However they are worded, all statements below give machine-learned estimates of the named method's results, not calculations or measurements. Some random noise has been added.

In the ML-predicted HSE06 description of Ba on a host lattice site adjacent to substitutional S on the C site in diamond, the neutral complex binding energy is 2.5 eV.
Based on ML-predicted HSE06, the binding energy (neutral pair relative to its separate neutral parts, positive if bound) for one Ag atom in an interstitial position and P on a host lattice site on neighbouring sites in Si is estimated at about 0.37 eV.
We report the ML-predicted r2SCAN segregation energy (negative when the best interface site is more stable than a site inside the semiconductor) for substitutional C on the Si site at the interface that Si(110) forms with Hf2Ga3 (remark: an idealized interface) as -1.3 eV.
We consider Al substituting for Si at the boundary between Si(001) and a film of ZrGe (remark: an idealized interface), for which the ML-predicted r2SCAN best-site segregation energy (interface minus semiconductor interior) is -1.25 eV.
